Calculated results with some random noise added

| crystal | case | theory | remark | migration barrier (along [0 0 1]) [eV] |
|---|---|---|---|---|
| rutile TiO2 | Co_i, q = +3 | approximate HSE06 | 1 of the search's elastic bands or relaxations gave no result, which could hide a lower path; The test that the top is a first-order saddle didn't settle; At the highest saddle the closed shell isn't the lowest electronic state; If the spin changes on the way, to 2 unpaired electrons, the barrier in r2SCAN could be as low as 1.09 eV; If the spin changes on the way, to 2 unpaired electrons, the barrier in HSE06 could be as low as 0.88 eV; If the spin changes on the way, to 4 unpaired electrons, the barrier in r2SCAN in the smaller cell could be as low as 1.37 eV | 2.33 |